Surrogate-model predictions

h-boron nitride in P6_3/mmc, no. 194, Zn-for-B substitution adjacent to a B-on-N antisite defect | ML-estimated HSE06 (remark: shallow levels aren't counted) | (+3/+2) CTL below the CBM 5.03 eV
molybdenite (molybdenum(IV) sulfide) in P6_3/mmc, no. 194, Zn-for-Mo substitution adjacent to a F-for-S substitution | surrogate HSE06 | binding energy E_b (> 0 is attractive) for neutral defects 1.76 eV
m-hafnium dioxide, interstitial N adjacent to a Te-for-O substitution | ML-predicted HSE06 | binding energy E_b (> 0 is attractive) for Te_O^+6 + N_i^+2 ⇌ (Te_O-N_i)^+8 -1.69 eV
wurtzite GaN in P63mc, vacancy of Ga next to a vacancy of Ga | ML-predicted HSE06 (remark: shallow levels aren't counted) | (+2/+1) CTL above the VBM 0.35 eV